ML estimates for known or invented materials.

tetragonal NiCu3 [I4/mmm, no. 139] by ML-r2SCAN meta-GGA -> intrinsic resistivity at 300 K 2.54 μΩ cm
orthorhombic Mg5AgSn [C222, no. 21] by ML-PBEsol+SOC -> intrinsic resistivity at 300 K 15.8 μΩ cm
hexagonal MgTiTaN3 [P63mc, no. 186] by ML-r2SCAN meta-GGA -> intrinsic resistivity at 300 K 60 μΩ cm
Y15Sc4NiAu4 [C2/c] by ML-r2SCAN meta-GGA -> intrinsic resistivity at 300 K 246 μΩ cm
BaRu2O8 [C2/m] by ML-r2SCAN meta-GGA -> intrinsic resistivity at 300 K 127 μΩ cm
tetragonal Pt2CrGa [I4/mmm, no. 139] by ML-DFT (PBEsol) -> intrinsic resistivity at 300 K 37.3 μΩ cm
monoclinic Pt5Te4 [P21/c, no. 14] by ML-DFT (PBEsol) -> intrinsic resistivity at 300 K 20.0 μΩ cm
monoclinic Ti4VPdN5 [C2, no. 5] by ML-r2SCAN meta-GGA -> intrinsic resistivity at 300 K 74 μΩ cm
hexagonal NbTc2 [P63/mmc, no. 194] by ML-r2SCAN meta-GGA -> intrinsic resistivity at 300 K 142 μΩ cm
tetragonal Co5Zn2GaB2 [P4/mbm, no. 127] by ML-r2SCAN meta-GGA -> intrinsic resistivity at 300 K 18.3 μΩ cm
orthorhombic Ta14V2S7 [Cmmm, no. 65] by ML-r2SCAN meta-GGA -> intrinsic resistivity at 300 K 106 μΩ cm
orthorhombic Rh2Si [Pnma, no. 62] by ML-r2SCAN meta-GGA -> intrinsic resistivity at 300 K 54 μΩ cm
hexagonal Ni2ZrSb [P63/mmc, no. 194] by ML-r2SCAN meta-GGA -> intrinsic resistivity at 300 K 57 μΩ cm
Ta5Mn13Cr4Pd3Pt9 [P2/m] by ML-r2SCAN meta-GGA -> intrinsic resistivity at 300 K 53 μΩ cm
hexagonal TmMgGa [P-62m, no. 189] by ML-r2SCAN meta-GGA -> intrinsic resistivity at 300 K 36.8 μΩ cm
monoclinic Ta35Si7Mo5N32 [Cc, no. 9] by ML-r2SCAN meta-GGA -> intrinsic resistivity at 300 K 79 μΩ cm
cubic MnCo3 [Pm-3m, no. 221] by ML-DFT (PBEsol) -> intrinsic resistivity at 300 K 9.8 μΩ cm
cubic Fe3Ir [Fm-3m, no. 225] by ML-DFT (PBEsol) -> intrinsic resistivity at 300 K 7.0 μΩ cm
monoclinic CrPdIr [C2/m, no. 12] by ML-DFT (PBEsol) -> intrinsic resistivity at 300 K 31.0 μΩ cm
tetragonal ThIrPd3 [I4mm, no. 107] by ML-PBEsol+SOC -> intrinsic resistivity at 300 K 23.1 μΩ cm
hexagonal LaMgPd [P-62m, no. 189] by ML-r2SCAN meta-GGA -> intrinsic resistivity at 300 K 68 μΩ cm
triclinic IrSn2 [P-1, no. 2] by ML-r2SCAN meta-GGA -> intrinsic resistivity at 300 K 32.9 μΩ cm
rhombohedral Pt3Hg2Bi2 [R-3m, no. 166] by ML-PBEsol+SOC -> intrinsic resistivity at 300 K 31.5 μΩ cm
cubic HfCo3C4 [Pm-3m, no. 221] by ML-PBEsol+SOC -> intrinsic resistivity at 300 K 41.3 μΩ cm